1. rubidium bismuth double molybdate in P1, triclinic: ML-r2SCAN meta-GGA largest shear d 45 pC/N
2. ZnIn2SeS3 in P1: ML-r2SCAN meta-GGA largest shear d 10.3 pC/N
3. CrTaO4 in I41md: ML-r²SCAN+U and HSE06 largest shear d 3.5 pC/N
4. MgCa(SiO3)2 in P321, trigonal: ML-r2SCAN meta-GGA largest shear d 1.30 pC/N
5. palladium disulfide in I-42d, tetragonal: ML-r²SCAN+rVV10 and r²SCAN largest shear d 14.6 pC/N
6. AmAlO3 in P-4: ML-r2SCAN meta-GGA largest shear d 5.8 pC/N
7. YBiP2O8 in P1, triclinic: ML-r2SCAN meta-GGA largest shear d 23.7 pC/N
8. Mg3Ga2Se6 in C2: ML-r2SCAN meta-GGA largest shear d 8.6 pC/N
9. Zn2Sn3O8 in P63mc: ML-r2SCAN meta-GGA largest shear d 3.6 pC/N
10. Cu7Po2S6ICl2 in Pm, monoclinic: ML-r2SCAN meta-GGA largest shear d 9.8 pC/N
11. AgBiTe2O8 in I-4, tetragonal: ML-r2SCAN meta-GGA largest shear d 52 pC/N
12. Sr2MgSnO5 in Cmc21, orthorhombic: ML-r2SCAN meta-GGA largest shear d 23.6 pC/N
13. CsRbPdF6 in P3m1, trigonal: ML-r²SCAN and HSE06 largest shear d 4.3 pC/N
14. Li2CaSiO4 in Pmn21: ML-r2SCAN meta-GGA largest shear d 16.6 pC/N
15. La3InO6 in Cmc21, orthorhombic: ML-r2SCAN meta-GGA largest shear d 9.3 pC/N
16. ZnAl2Se3Te in P1, triclinic: ML-r2SCAN meta-GGA largest shear d 2.83 pC/N
17. Te2H3S3Br3Cl2O3 in R3m, rhombohedral: ML-r2SCAN meta-GGA largest shear d 22.7 pC/N
18. Cu2HgSiTe2Se2 in Fmm2: ML-r2SCAN meta-GGA largest shear d 13.0 pC/N
19. h-yttrium indate: ML-r2SCAN meta-GGA largest shear d 0.42 pC/N
20. Ag3OI in R3, rhombohedral: ML-r2SCAN meta-GGA largest shear d 16.8 pC/N
21. gallium orthotantalate in I41md, tetragonal: ML-r²SCAN+U and HSE06 largest shear d 5.9 pC/N
22. Cs2BeSnS4 in I-42m, tetragonal: ML-r2SCAN meta-GGA largest shear d 7.2 pC/N
23. In2SbP in P-4m2: ML-r²SCAN+rVV10 and r²SCAN largest shear d 1.97 pC/N
24. Ba16PbPt7O24 in Amm2, orthorhombic: ML-r²SCAN+U largest shear d 4.2 pC/N
25. Zn3TeS2 in Fdd2, orthorhombic: ML-r²SCAN+rVV10 and r²SCAN largest shear d 1.07 pC/N
26. MgV2S4 in Imm2, orthorhombic: ML-r2SCAN meta-GGA largest shear d 8.0 pC/N
27. RaMgO2 in Pna21, orthorhombic: ML-r2SCAN meta-GGA largest shear d 22.6 pC/N
28. Mg2Zn2Sn2MoSO14 in P1: ML-r2SCAN meta-GGA largest shear d 18.5 pC/N
29. Na3VOS3 in Cmc21, orthorhombic: ML-r2SCAN meta-GGA largest shear d 11.4 pC/N
30. Ge3Os3Se2S in Pmn21, orthorhombic: ML-r2SCAN meta-GGA largest shear d 1.77 pC/N
31. MgMn2O(PO4)2 in C2, monoclinic: ML-r²SCAN+U and HSE06 largest shear d 12.0 pC/N
32. SeP2 in Pna21, orthorhombic: ML-r2SCAN meta-GGA largest shear d 5.9 pC/N